Read every value below as a machine-learned estimate of what the stated method would give, not as a calculation or measurement. Some random noise has been added.

For F on the C sublattice in the first coordination shell of substitutional Mn on the Si site in SiC (P63mc), the defect-pair binding energy (all species neutral, positive for attraction) at the ML-predicted HSE06 level of theory is about 3.0 eV.
If you need the defect-pair binding energy for a single Cu interstitial adjacent to substitutional Mo on the Sr site in tetragonal SrTiO3 (remark: all defects neutral), ML-predicted HSE06 gives 2.1 eV.
Going by ML-predicted HSE06, the defect-pair binding energy (all species neutral, positive for attraction) for the nearest-neighbour pair of one Nb atom in an interstitial position and the V_Ga defect in GaP (F-43m) should be 5.3 eV.
In the case of Co occupying one La site adjacent to an interstitial Mn atom in La2O3 (P-3m1), the neutral-state binding energy from ML-predicted HSE06 is 2.89 eV.
Density functional theory with ML-predicted HSE06 puts the neutral complex binding energy for tetragonal SrTiO3 containing substitutional In on the Sr site and an extra Cl atom between lattice sites as nearest neighbours at 4.5 eV.
Modelling interstitial Ag and an extra Fe atom between lattice sites side by side in zinc-blende GaAs with ML-predicted HSE06, one finds that the pairing energy (isolated neutral defects minus neutral pair, positive if bound) is 0.2 eV.
With ML-predicted HSE06, the pair stabilization energy (energy saved by combining two neutral defects into a neutral complex) for a single W atom replacing C next to the Zr_i defect in C is 4.59 eV.
Going by ML-predicted HSE06, the neutral-pair binding energy (positive when the pair is more stable than its separate neutral parts) for Pt at a site normally held by Ga and the C-on-Sb substitution side by side in zinc-blende GaSb should be -0.3 eV.
The pairing energy (isolated neutral defects minus neutral pair, positive if bound) for Ru at a site normally held by Zn directly beside substitutional S on the Te site in zinc-blende ZnTe, according to ML-predicted HSE06, is 0.4 eV.
For interstitial Cr next to Zn at a site normally held by La in La2O3, ML-predicted HSE06 gives the pair binding energy (neutral charge states, negative if unbound) as 5.3 eV.
In the ML-predicted HSE06 description of one Zn atom in an interstitial position immediately neighbouring the vanadium-on-Si substitution in 3C-SiC, the pair stabilization energy (energy saved by combining two neutral defects into a neutral complex) is 1.1 eV.
Note that the ML-predicted HSE06 complex binding energy (sum of the two neutral formation energies minus that of the neutral pair) for Sr on the Sn sublattice and one Te atom in place of a host O atom side by side in litharge-type SnO is -0.3 eV.
The table lists the ML-predicted HSE06 pair dissociation energy (energy needed to split the neutral pair into isolated neutral defects) for a complex of an interstitial Nb atom and the Cd-on-Zr substitution at nearest-neighbour separation in monoclinic ZrO2 as 6.1 eV.
ML-predicted HSE06 complex binding energy (sum of the two neutral formation energies minus that of the neutral pair) for a single Se vacancy adjacent to Co occupying one Zn site in ZnSe: 1.20 eV.
The ML-predicted HSE06 data give the neutral-state binding energy for substitutional vanadium on the Zn site and the Sb_Zn substitutional defect in adjacent positions in the InGaZnO4 (P2/m) lattice as about 0.61 eV.
The neutral binding energy (referenced to the two isolated neutral defects, positive if pairing is favoured) obtained with ML-predicted HSE06 for a pair of adjacent defects in θ-Al2O3 comprising a single Ti interstitial and substitutional C on the O site is 6.7 eV.
